Estimates, from a fitted model

# ML-estimated energy of formation [eV per atom]
Pd₃Si₅ -0.37
GaH₆K₃ -0.27
AlIr2 -0.55
Se₃V₂ (R3̄c) -0.90
I₂O₇ -0.14
Eu₄Fe₂O₉ -2.90
Br₆C₃Ce -0.77
In2Zr2S7 -1.29
Co₂Mn₇ -0.11
VAl1.6Cu0.4 -0.32
BTe -0.04
IO₆V -1.19
Cu₀.₈₇₄Cs₀.₀₄₆Co₂.₀₇S₄ -0.51
CaN₂V (R3̄m) -1.34
S₅Ti₃ -1.54
N₂ORu₂ -0.18